Estimated by a model fitted to DFT

Formula  Method  Remark  Work of separation [J/m²]
hexagonal lanthanum fluoride selenide (10-10) with a cubic indium arsenide (110) overlayer  estimated r2SCAN+rVV10  -  0.37
cubic aluminum phosphide (111)B with a rhombohedral bismuth telluride (0001) overlayer  estimated r2SCAN+rVV10  -  0.37
rhombohedral NaInS2 (10-14) with a monoclinic Pt3Si (10-1) overlayer  estimated r2SCAN+rVV10  this method failed a lab check: work of separation  1.02
cubic Nb3Al2C (110) with a fcc lead (100) overlayer  estimated r2SCAN+rVV10  -  1.91